CaF2-type uranium dinitride
functional: ML-HSE
ε_∞: 16.0